Estimates for ideal, clean interfaces

Within ML-predicted r2SCAN+rVV10, hexagonal Zr2InN(0001) on top of cubic TiRe(111) is found to have an interfacial work of separation of 4.51 J/m^2. hexagonal titanium(10-11) on top of cubic radium(110) was studied in ML-predicted r2SCAN+rVV10, where its interfacial work of separation equals 1.49 J/m^2.